F vacancy diffusion in F3 Hg1 Rb1 (Pm-3m, no. 221) (ion charge: -1, path: the easiest) was studied in ML-HSE06 on a learned potential's paths, where its migration barrier equals 0.1 eV.
Within ML-r2SCAN on a learned potential's paths, Ti vacancy diffusion in Ir3 Ti1 W4 (R3m, no. 160) (path: the easiest) is found to have a migration barrier of 2.0 eV.
Within ML-r2SCAN+rVV10 on a learned potential's paths, Ag migration by the interstitial mechanism in Ag2HgGeSe3S (Pc) (charge: 1, path: the easiest) is found to have a migration barrier of 0.1 eV.
Mn vacancy diffusion in Ga1 Mn1 O5 Sr2 (Fmmm, no. 69) (ion charge: 3, path: the easiest) was studied in ML-r2SCAN+U on a learned potential's paths, where its migration barrier equals 2.1 eV.
Bi vacancy diffusion in Bi1 O3 Sc1 (C2/m, no. 12) (ion charge: 1, path: the easiest) was studied in ML-HSE06 on a learned potential's paths, where its migration barrier equals 1.7 eV.
Within ML-r2SCAN on a learned potential's paths, Al hopping between interstitial positions in Al17 Rh7 Ru3 Ti10 (R3m, no. 160) (path: the easiest) is found to have a migration barrier of 1.1 eV.
Sn vacancy diffusion in Ir5 Sc6 Sn1 (Immm, no. 71) (path: the easiest) was studied in ML-r2SCAN on a learned potential's paths, where its migration barrier equals 1.8 eV.
Ca migration by the vacancy mechanism in Ca2SiO4 (Pnma) (charge: 2, path: the easiest) was studied in ML-r2SCAN+U on a learned potential's paths, where its migration barrier equals 1.0 eV.
C hopping between interstitial positions in C2 Hf1 (Cmcm, no. 63) (path: the easiest) was studied in ML-r2SCAN on a learned potential's paths, where its migration barrier equals 0.9 eV.
Within ML-r2SCAN on a learned potential's paths, In vacancy diffusion in In1 Nb3 V8 (P3m1, no. 156) (path: the easiest) is found to have a migration barrier of 1.7 eV.
Within ML-r2SCAN on a learned potential's paths, Lu vacancy diffusion in Lu2 O3 (Ia-3, no. 206) (ion charge: 3, path: the easiest) is found to have a migration barrier of 2.5 eV.
Si hopping between interstitial positions in Fe2 S4 Si1 (C2, no. 5) (ion charge: 2, path: the easiest) was studied in ML-HSE06 on a learned potential's paths, where its migration barrier equals 0.8 eV.
B migration by the vacancy mechanism in TaB2 (P6/mmm) (path: the easiest) was studied in ML-r2SCAN on a learned potential's paths, where its migration barrier equals 1.4 eV.
Cu migration by the interstitial mechanism in CaAsCuSe2S (P42nm) (charge: 1, path: the easiest) was studied in ML-HSE06 on a learned potential's paths, where its migration barrier equals 0.2 eV.
Zn migration by the interstitial mechanism in ZnS (F-43m) (charge: 2, path: the easiest) was studied in ML-HSE06 on a learned potential's paths, where its migration barrier equals 0.7 eV.
Within ML-r2SCAN on a learned potential's paths, C vacancy diffusion in C1 Ge3 Pr5 (P6_3/mcm, no. 193) (path: the easiest) is found to have a migration barrier of 1.6 eV.
Within ML-r2SCAN on a learned potential's paths, N vacancy diffusion in Ga1 N1 V2 (R3m, no. 160) (path: the easiest) is found to have a migration barrier of 2.9 eV.
Within ML-r2SCAN on a learned potential's paths, Co hopping between interstitial positions in Co2 Eu1 Si2 (I4/mmm, no. 139) (path: the easiest) is found to have a migration barrier of 1.2 eV.
O hopping between interstitial positions in Li3 Nb3 O12 Te1 (P1, no. 1) (ion charge: -2, path: the easiest) was studied in ML-HSE06 on a learned potential's paths, where its migration barrier equals 1.2 eV.
Within ML-HSE06 on a learned potential's paths, O migration by the vacancy mechanism in Lu2Ge2O7 (Fd-3m) (charge: -2, path: the easiest) is found to have a migration barrier of 0.7 eV.
Within ML-HSE06 on a learned potential's paths, Al hopping between interstitial positions in ordered Ga0.875Al0.125As (F-43m, no. 216) (ion charge: 3, path: the easiest) is found to have a migration barrier of 1.0 eV.
Within ML-HSE06 on a learned potential's paths, P hopping between interstitial positions in Cr1 Mg1 O7 P2 (P-1, no. 2) (ion charge: 2, path: the easiest) is found to have a migration barrier of 1.3 eV.
Within ML-HSE06 on a learned potential's paths, Ga vacancy diffusion in Be2 Cu1 Ga1 Te4 (Pmn2_1, no. 31) (ion charge: 1, path: the easiest) is found to have a migration barrier of 1.4 eV.
O migration by the vacancy mechanism in Mg2BeSi6O15 (Pnma) (charge: -2, path: the easiest) was studied in ML-r2SCAN on a learned potential's paths, where its migration barrier equals 1.1 eV.